compound	symmetry	method	d ln μ/d ln V of the magnetic moment μ
TlCrIrO6	P312	ML-r²SCAN	0.79